Approximate values from a learned model (not first-principles results):

compound; space group; theory; spectral width of the hyperbolic regime [eV]
monoclinic Hf₄Ti₂Mn₂OsC₉; C2; ML-r²SCAN; 0.000